compound; symmetry; system; functional; remark; result
monoclinic B₂AlN₃; Cm, no. 8; oxygen substitutional on nitrogen; an ML model of the study of a defect (r²SCAN, against HSE06's band edges); further charges may be stable; E_form (mid-gap Fermi level, growth conditions favoring the defect) 0.41 eV
AlSc on amorphous HfO2; -; -; ML-DFT (r2SCAN); "a learned potential made the glass; this method failed a lab check"; effective work function of the metal on the dielectric 3.39 eV
Rb₂Se(111)/LuVO₄(110) heterojunction; -; -; ML-r²SCAN+rVV10 with HSE06 band edges; -; valence band discontinuity ΔEv (positive if higher in the film) 3.81 eV
monoclinic La₂MgSiO₆; P2₁/c, no. 14; -; ML-hybrid DFT (HSE06); -; predicted bandgap energy 5.97 eV